Surrogate-model predictions

Within ML-predicted r²SCAN+rVV10, InP(111)B [F-43m] on top of AlF3(0001) [R-3c] is found to have a work of separation (WoS) of 0.44 J/m².
Cu(110) [Fm-3m] on top of Ba2BiSbO6(11-20) [R-3] was studied in ML-predicted r²SCAN+rVV10 (remark: this method failed a lab check: work of separation), where its work of separation (WoS) equals 1.39 J/m².
Ir4Si5(100) [P2_1/m] on top of V2O5(001) [P2_1/m] was studied in ML-predicted r²SCAN+rVV10 (remark: this method failed a lab check: work of separation), where its work of separation (WoS) equals 1.76 J/m².
CoSi2(110) [Fm-3m] on top of CoSn2(101) [I4/mcm] was studied in ML-predicted r²SCAN+rVV10, where its work of separation (WoS) equals 2.16 J/m².
Within ML-predicted r²SCAN+rVV10, SiO2(001) (α-cristobalite type) with a Pd(111) overlayer (remark: this method failed a lab check: a work of adhesion's change between two substrates) is found to have an interfacial cleavage energy of 1.7 J/m².
Within ML-predicted r²SCAN+rVV10, Mo3Te4(01-12) [R-3] on top of Ge(111) [Fd-3m] (remark: this method failed a lab check: work of separation) is found to have a work of separation (WoS) of 0.84 J/m².
P4/mbm Nb3Si2(111) on P4/mmm MnIr(112) was studied in ML-predicted r²SCAN+rVV10, where its work of separation (WoS) equals 4.01 J/m².
Sc2C(10-10) [P-3m1] on top of Sr3V2O8(0001) [R-3m] was studied in ML-predicted r²SCAN+rVV10 (remark: this method failed a lab check: work of separation), where its work of separation (WoS) equals 1.61 J/m².
Na(110) on MoB(112) (α-MoB structure) was studied in ML-predicted r²SCAN+rVV10 (remark: this method has passed no lab check, and failed one on pairs that react), where its interfacial cleavage energy equals 1.47 J/m².
Cr2AlC(0001) [P6_3/mmc] on top of LaRu2(111) [Fd-3m] was studied in ML-predicted r²SCAN+rVV10, where its work of separation (WoS) equals 3.12 J/m².
AuSn4(010) [Ccce] on top of LiI(100) [Fm-3m] was studied in ML-predicted r²SCAN+rVV10 (remark: this method failed a lab check: work of separation), where its work of separation (WoS) equals 0.27 J/m².
Within ML-predicted r²SCAN+rVV10, ScSb(100) [Fm-3m] on top of TiB2(0001) [P6/mmm] is found to have a work of separation (WoS) of 3.11 J/m².
P63/mmc Ta2AlC(0001) on R-3m NaN3(11-20) was studied in ML-predicted r²SCAN+rVV10 (remark: this method failed a lab check: work of separation), where its work of separation (WoS) equals 0.82 J/m².
Within ML-predicted r²SCAN+rVV10, P-3m1 SrMg2N2(10-11) on P-3m1 SrMg2As2(10-11) is found to have a work of separation (WoS) of 0.93 J/m².
TiSe(10-10) [P6_3/mmc] on top of Bi2MgO6(110) [P4_2/mnm] was studied in ML-predicted r²SCAN+rVV10 (remark: this method failed a lab check: work of separation), where its work of separation (WoS) equals 3.37 J/m².
C2 Ni5Ge3(110) on Fm-3m Pd(100) was studied in ML-predicted r²SCAN+rVV10, where its work of separation (WoS) equals 3.76 J/m².
Cmcm Zr3AlN(001) on Cmcm ScSi(001) was studied in ML-predicted r²SCAN+rVV10, where its work of separation (WoS) equals 2.37 J/m².
Within ML-predicted r²SCAN+rVV10, GaAs(110) [F-43m] on top of CuInS2(101) [I-42d] is found to have a work of separation (WoS) of 0.77 J/m².
CdP2(010) [Pna2_1] on top of Zr3GeO8(001) [I-42m] was studied in ML-predicted r²SCAN+rVV10, where its work of separation (WoS) equals 0.64 J/m².
Pm-3m VIr3(111) on Fm-3m Ag(100) was studied in ML-predicted r²SCAN+rVV10, where its work of separation (WoS) equals 2.95 J/m².
CoGa(110) [Pm-3m] on top of Fe3Si(100) [Fm-3m] was studied in ML-predicted r²SCAN+rVV10, where its work of separation (WoS) equals 3.81 J/m².
YZn(110) [Pm-3m] on top of BaPd(010) [Cmcm] was studied in ML-predicted r²SCAN+rVV10, where its work of separation (WoS) equals 1.25 J/m².
Im-3m Li(111) on P63/mmc BN(0001) was studied in ML-predicted r²SCAN+rVV10 (remark: this method failed a lab check: work of separation), where its work of separation (WoS) equals 0.26 J/m².
Within ML-predicted r²SCAN+rVV10, Fm-3m SrCl2(111) on P3121 GeO2(10-10) is found to have a work of separation (WoS) of 1.1 J/m².